Estimates, from a fitted model

# ML-estimated formation enthalpy [eV atom⁻¹]; ML-estimated bulk modulus B [GPa]; ML-estimated melting point [kelvin]; ML-estimated Young's modulus [GPa]
AlCl9S15Zn18 is -1.2 42 1149 53
Br7Hg2Rb3 [I4/mmm] is -1.3 14 626 16
CrK3 is 0.24 6.6 537 6.0
AuPd5 is -0.04 190 1621 140
Ho12Cd3Fe3Co5Pd3 is -0.39 80 1141 80
Al4Sc is -0.36 80 1355 120
FeSeO4 [Cmcm] is -1.2 58 1031 90
CsReS4 [Pnma] is -0.71 14 899 17